Calculated results with some random noise added

{"compound": "4H-silicon carbide", "system": "F-vacancy pair (FC–VSi)", "method": "approximate HSE06 hybrid DFT", "remark": "v_Si can rearrange into a lower defect", "E_bind (neutral pair from neutral constituents, > 0 is attractive) [eV]": 5.94}
{"compound": "ferroelectric orthorhombic hafnia", "system": "Sr-vacancy pair (SrHf–VO)", "method": "approximate HSE06 hybrid DFT", "E_bind (Sr_Hf′′ + Vac_O× -> (Sr_Hf–Vac_O)′′, > 0 is attractive) [eV]": 0.29}